Surrogate-model predictions

Calculations on P4/mmm NbIr(110) on Fm-3m GeTe(110) with surrogate r2SCAN+rVV10 (remark: this method failed a lab check: work of separation) yield a work of separation of 2.76 J/m².

With surrogate r2SCAN+rVV10, we obtain for the body-centered cubic Ta (100)/cubic TmMg (100) interface a work of separation of 3.02 J/m².

With surrogate r2SCAN+rVV10, we obtain for P63/mmc Dy(0001) on Fd-3m YIr2(111) a work of separation of 3.66 J/m².

With surrogate r2SCAN+rVV10, we obtain for the orthorhombic Ag₃PSe₄ (010)/rhombohedral RbErS₂ (0001) interface a work of separation of 0.35 J/m².

Calculations on the cubic LaCd (110)/TaN (101̄0) (P6̄m2) interface with surrogate r2SCAN+rVV10 yield a work of separation of 2.26 J/m².

With surrogate r2SCAN+rVV10, we obtain for the orthorhombic NaAlF₄ (010)/orthorhombic CdP₂ (110) interface a work of separation of 0.3 J/m².

With surrogate r2SCAN+rVV10, we obtain for the NaCl-type HgPo (110)/orthorhombic perovskite GdGaO₃ (100) interface (remark: this method failed a lab check: work of separation) a work of separation of 0.67 J/m².

With surrogate r2SCAN+rVV10, we obtain for the tetragonal CoPt (101)/cubic RhSi (110) interface a work of separation of 3.47 J/m².

With surrogate r2SCAN+rVV10, we obtain for the cubic ErSb (100)/tetragonal BiOBr (001) interface (remark: this method failed a lab check: work of separation) a work of separation of 0.37 J/m².

With surrogate r2SCAN+rVV10, we obtain for Be (0001) on top of TiO₂ (001) (brookite structure) (remark: this method failed a lab check: a work of adhesion's change between two substrates) a work of separation of 1.43 J/m².

With surrogate r2SCAN+rVV10, we obtain for the fcc Cu (110)/tetragonal BaNb₇O₉ (001) interface a work of separation of 1.39 J/m².

With surrogate r2SCAN+rVV10, we obtain for the Pu2C3-type Y₂C₃ (110)/hexagonal FeSn (101̄0) interface a work of separation of 1.65 J/m².

With surrogate r2SCAN+rVV10, we obtain for the trigonal Ta₂C (0001)/cubic MgPd (111) interface a work of separation of 3.71 J/m².

Calculations on the hexagonal Be (0001)/TiSi₂ (001) (Cmcm) interface with surrogate r2SCAN+rVV10 yield a work of separation of 2.43 J/m².

With surrogate r2SCAN+rVV10, we obtain for Fm-3m HfN(100) on Pnma Sr3SiO(010) (remark: this method failed a lab check: work of separation) a work of separation of 1.24 J/m².

With surrogate r2SCAN+rVV10, we obtain for the orthorhombic Nb₃B₄ (001)/cubic LaMg₂ (111) interface a work of separation of 2.78 J/m².